Values estimated by a neural network for known or invented materials.

We ran ML-r²SCAN with HSE06 band edges on Cl incorporated on the O sublattice in In₆IrO₁₂ (R3̄) (remark: further charges may be stable) and found that its donor level (0/+1) above Ev is 1.82 eV.

We ran ML-r²SCAN with HSE06 band edges on Sn on In's site in InGaN2 (Pmc21) (remark: further charges may be stable) and found that its donor level (0/+1) above Ev is 1.56 eV.

We ran ML-DD-RSH-CAM on C incorporated on the O sublattice in Sr₄RhTaO₈ (Cmmm) (remark: further charges may be stable) and found that its donor level (0/+1) above Ev is 1.78 eV.

When Zr incorporated on the Y sublattice in YTaO₄ (C2/c) is calculated with ML-HSE (remark: further charges may be stable), the donor level (0/+1) above Ev is 4.91 eV.

When As on Si's site in BaScSiO4F (C2/c) is calculated with ML-HSE (remark: further charges may be stable), the donor level (0/+1) above Ev is 4.19 eV.

When interstitial O in CsNb₃O₆(SeO₃)₂ (P3̄m1) is calculated with ML-HSE (remark: further charges may be stable), the donor level (0/+1) above Ev is 1.74 eV.

When V on Mg's site in Mg2Al2Se5 (P-3m1) is calculated with ML-HSE (remark: further charges may be stable), the donor level (0/+1) above Ev is 0.77 eV.

We ran ML-HSE on In incorporated on the Cd sublattice in RbCdCl₃ (Pnma) (remark: further charges may be stable) and found that its donor level (0/+1) above Ev is 3.72 eV.

When Fe incorporated on the Zn sublattice in ZnTeSe₂ (I4̄3m) is calculated with ML-r²SCAN with HSE06 band edges (remark: further charges may be stable), the donor level (0/+1) above Ev is 0.40 eV.

When Ti incorporated on the Ca sublattice in Ba₃Ca₄O₇ (Immm) is calculated with ML-HSE (remark: further charges may be stable), the donor level (0/+1) above Ev is 3.76 eV.

We ran ML-HSE on Se incorporated on the O sublattice in CaMoO₄ (I4₁/a) (remark: further charges may be stable) and found that its donor level (0/+1) above Ev is 1.94 eV.

We ran ML-HSE on the O vacancy in Na₂MgMn₂O₆ (C2/m) (remark: further charges may be stable) and found that its donor level (0/+1) above Ev is 2.31 eV.

We ran ML-DD-RSH-CAM on a Sb antisite on the Ga site in chalcopyrite GaSb₀.₅As₀.₅ (remark: further charges may be stable) and found that its donor level (0/+1) above Ev is 0.88 eV.

We ran ML-DD-RSH-CAM on a Bi antisite on the N site in BiThNSe₂ (P4/nmm) (remark: further charges may be stable) and found that its donor level (0/+1) above Ev is 0.72 eV.

We ran ML-r²SCAN with HSE06 band edges on interstitial Si in Sc₂Si₂O₇ (C2/m) (remark: further charges may be stable) and found that its donor level (0/+1) above Ev is 4.50 eV.

We ran ML-HSE on Tm incorporated on the Ni sublattice in NiScO₂ (P6₃/mmc) (remark: further charges may be stable; 4f levels left out) and found that its donor level (0/+1) above Ev is 2.24 eV.

When Te incorporated on the Sb sublattice in CsGaSb₂ (C2/c) is calculated with ML-DD-RSH-CAM (remark: further charges may be stable), the donor level (0/+1) above Ev is 0.82 eV.

When In incorporated on the Mg sublattice in ordered Mg₀.₇₅Hg₀.₂₅O (Cmmm) is calculated with ML-DD-RSH-CAM (remark: further charges may be stable), the donor level (0/+1) above Ev is 3.26 eV.

When a H interstitial defect in RaSr₃Ti₄O₁₂ (P4/mmm) is calculated with ML-HSE (remark: further charges may be stable), the donor level (0/+1) above Ev is 3.33 eV.

When As incorporated on the O sublattice in Bi₂CuInO₆ (P2₁/c) is calculated with ML-DD-RSH-CAM (remark: further charges may be stable), the donor level (0/+1) above Ev is 1.39 eV.

When La on Cd's site in AgCd2AlS4 (I-42m) is calculated with ML-r²SCAN with HSE06 band edges (remark: further charges may be stable), the donor level (0/+1) above Ev is 2.46 eV.

When interstitial Lu in Lu2TiO5 (Cmcm) is calculated with ML-DD-RSH-CAM (remark: further charges may be stable), the donor level (0/+1) above Ev is 5.25 eV.

When Nb on Hf's site in SrHfS3 (Pnma) is calculated with ML-r²SCAN with HSE06 band edges (remark: further charges may be stable), the donor level (0/+1) above Ev is 1.47 eV.

When a Pd antisite on the In site in In₂Pd₃Se₈ (Pbam) is calculated with ML-r²SCAN with HSE06 band edges (remark: further charges may be stable), the donor level (0/+1) above Ev is 0.35 eV.

We ran ML-HSE on Al incorporated on the Mg sublattice in K₂MgH₄ (I4/mmm) (remark: further charges may be stable) and found that its donor level (0/+1) above Ev is 4.01 eV.

When Te incorporated on the O sublattice in La₂Ti₄O₁₁ (R3c) is calculated with ML-r²SCAN with HSE06 band edges (remark: further charges may be stable), the donor level (0/+1) above Ev is 2.56 eV.

When Si incorporated on the In sublattice in In₆PoTe₂S₆ (P3) is calculated with ML-r²SCAN with HSE06 band edges (remark: further charges may be stable), the donor level (0/+1) above Ev is 1.57 eV.

We ran ML-HSE on a H interstitial defect in Co₃IrGe₃Sb₆Te₃ (R3̄) (remark: further charges may be stable) and found that its donor level (0/+1) above Ev is 0.69 eV.

We ran ML-r²SCAN with HSE06 band edges on Hg on F's site in K2GeF6 (P-3m1) (remark: further charges may be stable) and found that its donor level (0/+1) above Ev is 5.46 eV.

We ran ML-r²SCAN with HSE06 band edges on the O vacancy in PdIn₆Ge₂O₉ (Fm3̄m) (remark: further charges may be stable) and found that its donor level (0/+1) above Ev is 1.93 eV.

When In on Cd's site in Cu2CdSiTe2Se2 (Fmm2) is calculated with ML-HSE (remark: further charges may be stable), the donor level (0/+1) above Ev is 1.03 eV.

When N incorporated on the O sublattice in Ba₂ScTaO₆ (Fm3̄m) is calculated with ML-DD-RSH-CAM (remark: further charges may be stable), the donor level (0/+1) above Ev is 2.21 eV.